Neural-network predictions for known or invented materials (not calculations).

[ML-DFT (r2SCAN)] ScTiW2 [No. 129]: ħω_p (max) = 4.33 eV
[ML-DFT (r2SCAN)] BiGaO3 [No. 62]: conduction-band polaron mass = 0.80 m_e